Estimates, from a fitted model

Columns: ML-estimated volume per atom [Å³/atom]; ML-estimated melting point [kelvin]; ML-estimated thermal conductivity κ [W/(m K)]
Ge3 Li6 S14 Sr3 Tl4, 22.8 1100 0.81
VPF8, 13.62 490 1.88
Mn0.74Al0.25Fe0.38Cu1.88B0.75O5, 10.47 1300 3.26
Au1 Ru4 Sn6, 19.21 1400 6.1
Cl4 K2 N12 O24 Pt3, 15.44 480 1.61
Ce0.4Eu0.6In4, 26.5 990 12.9
Cd4As3, 25.1 970 1.34
Ag2 Nd1 O7 P2, 13.47 1200 1.07
Al1 Br1 Cl4 Sb2 Se2, 28.2 560 0.68
H5C6SBr, 12.25 470 2.40
Ag3 La2 Rb1 Se5, 26.9 1300 0.60
Ga1 H1 O10 Rb1 Sb3 [C2], 13.44 1300 2.28
S10 Sn3 Sr1 Tl2, 25.4 960 0.67
B1 H5 Sr1, 10.52 990 2.68
Ca5 N6 Sn2, 15.60 1700 4.98
C2 F1 K1 O4 Pt1, 15.21 710 1.73
In0.1Cr0.9GeTe3, 27.9 990 1.33
Cd1 Li1 Nd1 O6 W1, 12.35 1600 1.86
NaCs2VC6O6, 16.59 1000 1.54
Tl9BiH6C3O, 19.19 510 2.76
C3 F1 N1 O6 P2 Te1, 16.29 580 2.05
Ba3 Lu4 S14 Sr5, 26.1 1900 1.29
FeH4Ru2C6Cl5.3I0.7O8, 17.73 530 2.08
C1 O8 Rb3 V1, 16.75 810 0.96
Au2 Na3 O6 Os1, 14.01 900 1.94
Cr2WPb3O9, 12.61 1600 1.47
O4 Te1 Zn1 [Cmcm], 11.42 1300 8.2
Gd1 Ni4 S1, 14.07 1700 17.0
Br2C12Cl2H12N2Ni, 12.42 560 2.08
CrPO4·H2O, 9.58 1200 3.86
KZnH5C2S2Zr6, 13.68 1800 15.0
NaScP1.86V0.14H2O8 [Cc], 11.22 1100 2.46